Surrogate-model predictions

PrCd(100)/Ni(100) interface / surrogate r2SCAN+rVV10 / interface separation energy: 3.56 J/m²
NdRhO3(100)/HfO2(010) (Pbca) interface / surrogate r2SCAN+rVV10 / interface separation energy: 2.35 J/m²
NdS(100)/MoSe2(0001) interface / surrogate r2SCAN+rVV10 (remark: this method failed a lab check: work of separation) / interface separation energy: 0.61 J/m²
PtSb(10-10)/LiBr(100) interface / surrogate r2SCAN+rVV10 (remark: this method failed a lab check: work of separation) / interface separation energy: 0.23 J/m²
TiSi(110)/Cr2AlC(0001) interface / surrogate r2SCAN+rVV10 / interface separation energy: 4.26 J/m²
NiMnSb(111)/Nb5Si3(100) interface / surrogate r2SCAN+rVV10 / interface separation energy: 3.48 J/m²
Pm-3m MgAg(111) on F-43m ZnSe(100) / surrogate r2SCAN+rVV10 (remark: this method failed a lab check: work of separation) / interface separation energy: 1.19 J/m²
NbGe2(0001)/hexagonal CdS(0001)A interface / surrogate r2SCAN+rVV10 (remark: this method failed a lab check: work of separation) / interface separation energy: 1.22 J/m²